Formula; Theory; Remark; Valence-band edge of the first layer above that of the second layer [eV]
InAs–In₀.₈₁₂₅Al₀.₁₈₇₅As heterointerface, pseudomorphic on Al₀.₁₂₅Ga₀.₈₇₅Sb(001); ML-HSE06 + SOC; this method failed a lab check; 0.04